Machine-learning estimates, not calculations

{"formula": "Pm-3m Ti3InN(100) on Fddd RuGa2(111)", "xc": "surrogate r2SCAN+rVV10", "remark": "this method failed a lab check: work of separation", "work of separation per unit area [J/m^2]": 2.65}
{"formula": "Mg2Sn (110) grown on Sb2Se3 (100)", "xc": "surrogate r2SCAN+rVV10", "work of separation per unit area [J/m^2]": 0.5}
{"formula": "NbGa3 (101) grown on cubic CdSe (110)", "xc": "surrogate r2SCAN+rVV10", "remark": "this method failed a lab check: work of separation", "work of separation per unit area [J/m^2]": 1.31}
{"formula": "Im-3m Mo(110) on R-3m GeSb2Te4(0001)", "xc": "surrogate r2SCAN+rVV10", "remark": "this method failed a lab check: work of separation", "work of separation per unit area [J/m^2]": 1.89}
{"formula": "tetragonal PbTiO3 (100) grown on Ca3WO6 (001)", "xc": "surrogate r2SCAN+rVV10", "work of separation per unit area [J/m^2]": 2.94}
{"formula": "Zr3O (0001) grown on NbTe2 (20-1)", "xc": "surrogate r2SCAN+rVV10", "work of separation per unit area [J/m^2]": 2.03}
{"formula": "Mg (10-10) grown on RbAlF4 (100)", "xc": "surrogate r2SCAN+rVV10", "remark": "this method failed a lab check: work of separation", "work of separation per unit area [J/m^2]": 0.5}
{"formula": "Fm-3m HfB12(100) on F-43m AlP(100)", "xc": "surrogate r2SCAN+rVV10", "remark": "this method failed a lab check: work of separation", "work of separation per unit area [J/m^2]": 2.48}
{"formula": "CdZnTe2 (100) [zincblende (110)] grown on ScAuSn (100)", "xc": "surrogate r2SCAN+rVV10", "work of separation per unit area [J/m^2]": 0.93}
{"formula": "TiGe2 (111) grown on Ta2AlC (0001)", "xc": "surrogate r2SCAN+rVV10", "work of separation per unit area [J/m^2]": 3.91}
{"formula": "RbGeI3 (100) grown on YCuO2 (11-22)", "xc": "surrogate r2SCAN+rVV10", "work of separation per unit area [J/m^2]": 0.87}
{"formula": "LaPt2 (111) grown on Cu2ZnGeSe4 (103)", "xc": "surrogate r2SCAN+rVV10", "remark": "this method failed a lab check: work of separation", "work of separation per unit area [J/m^2]": 1.88}
{"formula": "BaSnF6 (11-20) grown on Tm2O2S (0001)", "xc": "surrogate r2SCAN+rVV10", "work of separation per unit area [J/m^2]": 0.78}
{"formula": "C2/m NiPS3(001) on P-3m1 HfS2(0001)", "xc": "surrogate r2SCAN+rVV10", "work of separation per unit area [J/m^2]": 0.28}
{"formula": "Ti5Al2C3 (0001) grown on GdGaO3 (110)", "xc": "surrogate r2SCAN+rVV10", "remark": "this method failed a lab check: work of separation", "work of separation per unit area [J/m^2]": 3.27}
{"formula": "I4/mmm MoSi2(101) on P3121 BaZnO2(10-10)", "xc": "surrogate r2SCAN+rVV10", "remark": "this method failed a lab check: work of separation", "work of separation per unit area [J/m^2]": 2.3}
{"formula": "SrGa4 (112) grown on ZrB2 (10-11)", "xc": "surrogate r2SCAN+rVV10", "work of separation per unit area [J/m^2]": 2.08}
{"formula": "I4/mmm MoSi2(001) on I4/mcm Ba3SiO5(001)", "xc": "surrogate r2SCAN+rVV10", "remark": "this method failed a lab check: work of separation", "work of separation per unit area [J/m^2]": 1.45}
{"formula": "Ti3Se4 (10-10) grown on PtO2 (010)", "xc": "surrogate r2SCAN+rVV10", "remark": "this method failed a lab check: work of separation", "work of separation per unit area [J/m^2]": 2.6}
{"formula": "Sc(0001) on AlF3(01−12) (rhombohedral trifluoride structure)", "xc": "surrogate r2SCAN+rVV10", "remark": "this method failed a lab check: a work of adhesion's change between two substrates", "interface separation energy [J/m^2]": 1.39}
{"formula": "P-3m1 Nd2O2Se(0001) on P-3m1 MgAl2C2(0001)", "xc": "surrogate r2SCAN+rVV10", "work of separation per unit area [J/m^2]": 1.1}
{"formula": "Re(0001) on Ca-ended CaSnO3(010) (orthorhombic perovskite structure)", "xc": "surrogate r2SCAN+rVV10", "remark": "this method failed a lab check: a work of adhesion's change between two substrates", "interface separation energy [J/m^2]": 1.3}
{"formula": "NbC (100) grown on Ca2Si (001)", "xc": "surrogate r2SCAN+rVV10", "remark": "this method failed a lab check: work of separation", "work of separation per unit area [J/m^2]": 1.16}
{"formula": "Ca4Sb2O (001) grown on Ag2O (100)", "xc": "surrogate r2SCAN+rVV10", "work of separation per unit area [J/m^2]": 2.24}